Ca-Ir-Ag compound Ca3Ir4Ag13 (space group Pm-3n), (110) face by ML-r²SCAN → surface energy σ 1.14 J/m²
Ag3MoS2Cr6 (space group C2/m) by ML-r2SCAN+U+rVV10 → intraband plasma frequency 1.88 eV
NiSn3Ge8Te12 (space group P1) by ML-r2SCAN+rVV10 → predicted bandgap energy 0.00 eV
Au-Zn-Ga compound AuZn6Ga12 (space group R-3) by ML-r²SCAN → intraband plasma frequency 5.35 eV
glassy Ni67B17W13Ta3 by ML-r²SCAN (remark: a learned potential made the glass) → energy of formation ΔEf -0.03 eV/atom
BiGaO3 (bismuth gallium oxide) (space group Cm) by ML-G0W0 with spin-orbit coupling → predicted bandgap energy 3.37 eV
PbAl2Ge2O8 (space group P-3), Pb_i center by ML-r2SCAN+rVV10 with HSE06 band edges (remark: further charges may be stable) → transition level ε(0/+) measured from the VBM 3.56 eV
YBi4Te7 (yttrium bismuth telluride) (space group P-3m1), (0001) face by an ML model of the study of adsorption in HSE06+D4 (starting from r2SCAN's structures) → ΔE_ads of O (HSE06-D4) 1.59 eV
NiPt7S8 (space group P-4), temperature: 300 by ML-r²SCAN → isotopically pure average lattice thermal conductivity at 300 K (r2SCAN, BTE) 32.0 W/(m·K)
HfMo2O8 (hafnium molybdate) (space group C2/c), Nb_Hf center by ML-HSE06 (remark: further charges may be stable) → transition level ε(0/+) measured from the VBM 3.38 eV
ScNbS4 (scandium niobium sulfide) (space group P-62m) by ML-r2SCAN+rVV10 → B0 40.2 GPa
Hf6C4Zn (space group Cmcm), Zn_Hf–Hf_Zn double antisite, charge: 0 by ML-r²SCAN → energy required to interchange two atoms on nearby lattice sites 4.50 eV
Cs4Na4Li3Ag3O12 (space group P-1) by ML-r²SCAN → predicted bandgap energy 1.22 eV
loellingite FeAs2(101) covered by ε-Cu15Si4(110) by ML-r2SCAN+rVV10 (remark: this method failed a lab check) → work of separation 2.52 J/m²
cubic K2O(111)/cubic BaSnO3(100) by ML-r2SCAN+rVV10 with HSE06 band edges → valence-band edge of K2O above that of BaSnO3 1.37 eV
C13H12O2 (space group P-1) by ML-r2SCAN, without spin-orbit coupling, over all directions → electron effective mass m* 6.3 mₑ